# A fitted model's guesses for materials that may not exist

Calculations on the hexagonal Zr4MgC2N3(10-12) surface in P6_3/mmc with an ML model of the study of adsorption in HSE06+D4 (starting from r²SCAN's structures) yield a ΔE_ads of Cl (HSE06-D4) of -2.93 eV.
Calculations on the (001) surface of Ir2Mo in P4 with an ML model of the study of adsorption in HSE06 (starting from r²SCAN's structures) yield a hydrogen adsorption energy calculated with the HSE06 hybrid functional of -0.80 eV.
With ML-DFT-r2SCAN, we obtain for the hexagonal Mg2TeSe(30-31) surface in P-6m2 a meta-GGA (r2SCAN) adsorption energy for *H of 1.21 eV.
Calculations on the monoclinic Zn3GaRu2In2(100) surface in P2_1 with ML-RPBE yield an E_ad of O using RPBE of 0.42 eV.
Calculations on the tetragonal InCo2Si(114) surface in I4/mmm with ML-RPBE yield an E_ad of N using RPBE of 0.16 eV.
Calculations on the (001) surface of La2NiO4 in Cmce with an ML model of the study of adsorption in HSE06 (starting from r²SCAN's structures) yield an adsorption energy E_ads of OH calculated with the HSE06 hybrid functional of 0.42 eV.
Calculations on the rhombohedral YAg3F6(01-12) surface in R-3c with ML-DFT-r2SCAN yield a DFT-r2SCAN CO adsorption energy of -0.78 eV.
Calculations on the orthorhombic Re2TaB(011) surface in Cmcm with an ML model of the study of adsorption in HSE06 (starting from r²SCAN's structures) yield a hydrogen adsorption energy calculated with the HSE06 hybrid functional of -1.15 eV.
With ML-RPBE, we obtain for the orthorhombic Pt5Ni6Ge(110) surface in Immm an E_ad of N using RPBE of 0.24 eV.
With ML-RPBE, we obtain for the tetragonal ZnAu5Pd4(102) surface in P4/mmm an E_ads of OH (RPBE) of 0.74 eV.
Calculations on the rhombohedral CuPO3(11-20) surface in R-3 with an ML model of the study of adsorption in HSE06 (starting from r²SCAN's structures) yield a sulfur adsorption energy calculated with the HSE06 hybrid functional of 0.65 eV.
With ML-RPBE, we obtain for the orthorhombic Ag3Ca2(010) surface in Cmcm an E_ad of H using RPBE of -0.16 eV.
Calculations on the cubic Fe4VHf(100) surface in F-43m with ML-DFT-r2SCAN yield a DFT-r2SCAN OOH adsorption energy of 1.63 eV.
Calculations on the (11-23) surface of Hf3O in R-3c with ML-DFT-r2SCAN yield a DFT-r2SCAN OOH adsorption energy of 1.34 eV.
With ML-DFT-r2SCAN, we obtain for the (111) surface of V3Co3C in Fd-3m a DFT-r2SCAN CH3 adsorption energy of -0.33 eV.
Calculations on the tetragonal NiTi5Sb2(100) surface in I4/mcm with ML-DFT-r2SCAN yield a DFT-r2SCAN NH3 adsorption energy of -1.36 eV.
With ML-DFT-r2SCAN, we obtain for the hexagonal RuBa3B2O9(11-20) surface in P6_3/mmc a DFT-r2SCAN CO adsorption energy of -0.63 eV.
Calculations on the (201) surface of Cr5Ir in Cmmm with ML-RPBE yield an E_ad of H using RPBE of -0.68 eV.
With ML-RPBE, we obtain for the orthorhombic Al2BaGe(021) surface in Pnma an E_ad of H using RPBE of -0.36 eV.
With ML-DFT-r2SCAN, we obtain for the (10-10) surface of Ir2ZrSn in P63/mmc a meta-GGA (r2SCAN) adsorption energy for *H of -0.86 eV.
Calculations on the (001) surface of HfAsO in P4/nmm with an ML model of the study of adsorption in HSE06+D4 (starting from r²SCAN's structures) yield a ΔE_ads of F (HSE06-D4) of -0.74 eV.
With ML-BEEF-vdW, on RPBE's structures, we obtain for the tetragonal CrNb2B2(201) surface in P4/mbm a ΔE_ads of H* (DFT, BEEF-vdW) of -0.95 eV.
Calculations on the (10-14) surface of HfTiC2 in R-3m with ML-DFT-r2SCAN yield a meta-GGA (r2SCAN) adsorption energy for *H of -0.70 eV.
Calculations on the monoclinic USr2Rb3O6(110) surface in C2/m with an ML model of the study of adsorption in HSE06 (starting from r²SCAN+rVV10's structures) yield an adsorption energy E_ads of CO calculated with the HSE06 hybrid functional of -0.65 eV.
With ML-RPBE, we obtain for the hexagonal La2Ge(11-20) surface in P-62m an E_ad of H using RPBE of -0.82 eV.
With an ML model of the study of adsorption in HSE06+D4 (starting from r²SCAN+rVV10's structures), we obtain for the orthorhombic Ga2Te2Se(110) surface in Imm2 a ΔE_ads of O (HSE06-D4) of 1.59 eV.
With ML-RPBE, we obtain for the tetragonal Al5TaY4(110) surface in I4 an E_ad of H using RPBE of -0.76 eV.
With ML-DFT-r2SCAN, we obtain for the monoclinic PdMgSr4(10-1) surface in C2/c a DFT-r2SCAN CO adsorption energy of -1.40 eV.
With an ML model of the study of adsorption in HSE06 (starting from r²SCAN+rVV10's structures), we obtain for the tetragonal ZnAc2O4(111) surface in P4_2/ncm an oxygen adsorption energy calculated with the HSE06 hybrid functional of 1.73 eV.
With an ML model of the study of adsorption in HSE06 (starting from r²SCAN's structures), we obtain for the triclinic Co3Sb8Te3P4Ir12(10-1) surface in P1 an adsorption energy E_ads of CO calculated with the HSE06 hybrid functional of -1.86 eV.
With an ML model of the study of adsorption in HSE06+D4 (starting from r²SCAN's structures), we obtain for the monoclinic Ni2Y2Sb(11-1) surface in C2/c a ΔE_ads of H (HSE06-D4) of -1.09 eV.
With ML-RPBE, we obtain for the monoclinic Ni4CdCu2Ag2Mg3(101) surface in Pm an E_ad of H using RPBE of -0.48 eV.